Values estimated by a neural network for possibly hypothetical materials (not first-principles results).

Within ML-r2SCAN+D3, amorphous Ge32Ga5Si9Te54 (remark: a learned potential made the glass) is found to have a predicted band gap excluding tail states of 1.06 eV.
Within ML-r2SCAN, amorphous Co76Sr18Ga6 (remark: a learned potential made the glass) is found to have a mass density of 6.52 g/cc.
Within ML-HSE06 + SOC, In0.125Ga0.875Sb/In0.625Al0.375As0.875Sb0.125 on InP(001) (remark: this method failed a lab check) is found to have an Ec(In0.625Al0.375As0.875Sb0.125) - Ec(In0.125Ga0.875Sb) of -0.46 eV.
A dilute Ni dopant in hexagonal Zn in P6_3/mmc, No. 194 was studied in ML-r2SCAN, where its impurity solution energy relative to its pure element equals -0.16 eV.
Within ML-r2SCAN, orthorhombic H14C13S3N2 in Cmcm, No. 63 is found to have a G of 4.71 GPa.
monoclinic Li7V5O12 in C2/m, No. 12 was studied in ML-r2SCAN+U, where its formation energy from the elements equals -2.46 eV/atom.
Within ML-r2SCAN, hexagonal Ca2Mg2CuP3 in P6_3/mmc, No. 194 (at 300 K) is found to have a lattice thermal conductivity κl in the absence of isotopic disorder of 5.2 W/(m·K).
trigonal ZnGaAlSiN4 in P31m, No. 157 was studied in ML-r2SCAN+rVV10, where its predicted band gap equals 2.96 eV.
triclinic CsRb2InSe6 in P-1, No. 2 was studied in ML-r2SCAN+rVV10, where its isotope-pure κph at T = 300 K, averaged over directions (BTE, r2SCAN) equals 0.35 W/(m·K).
Al0.38Si0.27La0.18Ta0.17O1.805 glass was studied in ML-r2SCAN (remark: a learned potential made the glass), where its formation energy E_f equals -3.17 eV/atom.
A Pd antisite on the Sm site in monoclinic Sm2PdZrO6 in C2, No. 5 was studied in ML-HSE06 (remark: further charges may be stable; 4f levels left out), where its transition level ε(0/−1) measured from the VBM equals 0.92 eV.
Within ML-HSE06, the (0001) surface of Sr5P3F in P63/mcm (from the bulk band edges) is found to have an IP of 2.11 eV.
Pm-3m RuAl(111) on Pnma SrHfO3(010) was studied in ML-r2SCAN+rVV10 with HSE06 band edges (remark: this method failed a lab check), where its n-type barrier height equals 2.71 eV.
Within ML-r2SCAN+U, a (001)-oriented surface of monoclinic Ba3Ra9Ni4Te4O12 in P2_1, No. 4 (from the bulk band edges) is found to have an IP of 2.71 eV.
Within an ML model of a dielectric-dependent hybrid + SOC, β-AlIn0.25Ga0.75O3/β-Al0.75In0.5Ga0.75O3 on β-Al1.25Ga0.75O3(010) (remark: this method failed a lab check) is found to have an Ev(β-AlIn0.25Ga0.75O3) - Ev(β-Al0.75In0.5Ga0.75O3) of -0.17 eV.
Within ML-r2SCAN, quasi-harmonic to first order, cubic Mn6Ga2N in Fm-3m, No. 225 is found to have a r2SCAN-calculated average linear thermal expansivity at T = 300 K of 14.0 10⁻⁶/K.
Within ML-HSE06, hexagonal Rb3V6Te12Rh4Se6 in P6_3/mmc, No. 194 is found to have a predicted band gap of 0.17 eV.
Within ML-r2SCAN+rVV10, Ni(111) on TiSi(110) (FeB structure) (remark: this method failed a lab check) is found to have a work of separation W_sep of 3.84 J/m2.
Within ML-r2SCAN, the 6H-SiC(000-1)–Pd3P interface is found to have an interfacial energy of 1.10 J/m2.
Within an ML model of a dielectric-dependent hybrid + SOC, the junction between β-Al1.25Ga0.75O3 and β-Al0.5In0.25Ga1.25O3, (001) orientation, at the in-plane lattice constant of β-Al0.75Ga1.25O3 (remark: this method failed a lab check) is found to have an Ec(β-Al0.5In0.25Ga1.25O3) - Ec(β-Al1.25Ga0.75O3) of -1.01 eV.
P6/mmm TaB2(0001) on R-3 MgPdF6(01-12) was studied in ML-r2SCAN+rVV10 with HSE06 band edges (remark: this method failed a lab check), where its n-type barrier height equals 1.09 eV.
cubic PtInAs in F-43m, No. 216 was studied in ML-r2SCAN+rVV10, where its ωp equals 5.16 eV.
the CdSe(000-1)–Er5Si3 interface was studied in ML-r2SCAN, where its interfacial energy equals -1.58 J/m2.
Interstitial Ge in In3AlO6 in R-3 was studied in an ML model of the study of a defect (r2SCAN, against HSE06's band edges) (remark: further charges may be stable), where its energy of formation of the defect with the Fermi energy at the gap centre, in the growth limit that favours it equals 0.68 eV.